Calculated results with some random noise added

{"formula": "m-HfO2", "case": "substitutional carbon on the oxygen site next to substitutional tungsten on the hafnium site", "xc": "approximate HSE06 hybrid DFT", "remark": "C_O–W_Hf can rearrange into a lower defect", "binding energy Eb (neutral pair from neutral constituents, isolated defects minus complex) [eV]": 4.3}